Neither calculated nor measured, every value below is a machine-learned model's estimate of what the named method would find. Some random noise has been added.

The table lists the surrogate r2SCAN segregation energy per dopant atom for one Zr atom in an interstitial position at the Ta5B6 (relaxed from COD 1511648)/Si(110) interface (remark: an idealized interface) as -2.43 eV.
Surrogate r2SCAN | one vanadium atom in an interstitial position where IrO2 meets Si(111) (remark: an idealized interface) | energy of segregation (dopant at the optimal interface site minus dopant in the semiconductor) | -1.95 eV
Entry for an overlayer of Bi(0001) on Mo-ended SrMoO3(001) with C at an areal density of 8.2 nm^-2 at the buried interface (remark: not checked against measurements): surrogate r2SCAN interfacial work of separation (both surfaces relaxed, impurity retained by the one that binds it more strongly) = 0.4 J/m2.
For a Se atom occupying an O lattice site adjacent to Cr at an interstitial site in θ-aluminium oxide, the surrogate HSE06 association energy (neutral pair from neutral constituents, positive means attraction) is -0.2 eV.
System: a single N interstitial attached to a vacant site bordered by four Al in substitutional positions in diamond cubic silicon; functional: surrogate HSE06; attachment energy (one extra neutral interstitial joining a neutral cluster, positive if bound): 5.29 eV.
For an interface between ScGa2 and Si(001) containing Se on a host lattice site (remark: an idealized interface), the bulk-to-interface segregation energy expected from surrogate r2SCAN is about -2.1 eV.
As for Cr(110) in contact with Ti-ended Ti5Si3(0001) across an interface containing 2.1 atoms of N per square nanometre (remark: not checked against measurements), the relaxed work of separation (cost per unit area of detaching the film, with the impurity on the more favourable face) with surrogate r2SCAN comes out at 3.5 J/m2.
Question: For the Hf3Rh5/Ge(001) heterointerface hosting the Al interstitial (remark: an idealized interface), what is the dopant segregation energy in surrogate r2SCAN? Answer: -2.72 eV.
The table lists the surrogate r2SCAN relaxed separation energy per unit area for Al-ended Ta2AlC(0001) coated with In(101), with 2.0 atoms/nm² of Cr at the boundary (remark: not checked against measurements) as about 1.3 J/m2.
We report the surrogate r2SCAN interfacial segregation energy for a single Na interstitial at the Tl/SiGe(110) interface (remark: an idealized interface) as -1.7 eV.
Note on the Na interstitial at an interface site in the RhTe2/Ge(110) stack (remark: an idealized interface): bulk-to-interface segregation energy with surrogate r2SCAN is -1.24 eV.
At the surrogate HSE06 level, the association energy for neutral pair from neutral constituents (isolated defects minus complex) for Mg_Ge–Ba_Ge in diamond-cubic germanium is 2.6 eV.
For an extra B atom between lattice sites at the Si(111) face beneath a layer of HfNi2Si2 (relaxed from COD 1539240) (remark: an idealized interface), we find the surrogate r2SCAN segregation energy (final minus initial energy as the dopant leaves the semiconductor interior for the best interface site) to be -3.33 eV.
Property: binding energy (positive if they attract) (between neutral defects); system: Ni on Ge's site next to interstitial C in diamond-cubic Ge (Fd-3m); surrogate HSE06 value: 1.9 eV.
Our surrogate HSE06 estimate of the association energy (energy released on pairing, with all species neutral) for an added O atom on top of the layer adjacent to C substituting for W in ML WSe2 is about 1.34 eV.
For a system consisting of a single W interstitial at the interface of Ta3Au on Si(110) (remark: an idealized interface), the surrogate r2SCAN solute segregation energy (energy with the dopant at its preferred interface site less that with it in the semiconductor) is -3.5 eV.
Applied to the Nb–Y complex (Nb(Si)–Y(Si)) in Si, surrogate HSE06 gives the E_bind for neutral defects (> 0 is attractive) as 3.57 eV.
